Machine-learning estimates, not calculations

* I4/mmm La2O2Te(101) on R-3m Ba2PCl(0001): ML-estimated r2SCAN+rVV10 work of separation 0.2 J/m²
* P4/mmm TaRu(101) on P42/mnm ZnF2(100): ML-estimated r2SCAN+rVV10 (remark: this method failed a lab check: work of separation) work of separation 2.4 J/m²
* Immm K2PtS2(001) on Pca21 HfO2(100): ML-estimated r2SCAN+rVV10 work of separation 0.4 J/m²
* CuInSe₂(101) on top of AgGaSe₂(101): ML-estimated r2SCAN+rVV10 work of separation 0.7 J/m²
* YIr₂(111) on top of ZnSiO₃(100): ML-estimated r2SCAN+rVV10 (remark: this method failed a lab check: work of separation) work of separation 3.3 J/m²
* Pm-3m ZrRh3(100) on P6/mmm AlB2(10-12): ML-estimated r2SCAN+rVV10 work of separation 4.8 J/m²
* Sr₂Si(100) on top of Cs₂P₃(001): ML-estimated r2SCAN+rVV10 work of separation 0.4 J/m²
* YB₆(111) on top of Zr₃Al₃C₅(0001): ML-estimated r2SCAN+rVV10 work of separation 2.2 J/m²
* YCu₅(101̄0) on top of TaIr₃(100): ML-estimated r2SCAN+rVV10 work of separation 4.4 J/m²
* BeO(0001)B on top of CaAl₄O₇(100): ML-estimated r2SCAN+rVV10 work of separation 1.8 J/m²
* Cmcm ScGe(010) on P4/nmm TaMoN(001): ML-estimated r2SCAN+rVV10 work of separation 1.6 J/m²
* Pm-3m Po(100) on I4/mmm Mn2Au(001): ML-estimated r2SCAN+rVV10 work of separation 2.1 J/m²
* SrHg(110) on top of In(110): ML-estimated r2SCAN+rVV10 work of separation 1.4 J/m²
* Ta₂C(101̄0) on top of zinc-blende BN(111)B: ML-estimated r2SCAN+rVV10 (remark: this method failed a lab check: work of separation) work of separation 4.1 J/m²
* Nb(110) on NiGe(111) (MnP structure): ML-estimated r2SCAN+rVV10 (remark: this method has passed no lab check, and failed one on pairs that react) work of separation 3.7 J/m²
* Pm-3n Nb3Te(100) on Fm-3m Rh(100): ML-estimated r2SCAN+rVV10 work of separation 5 J/m²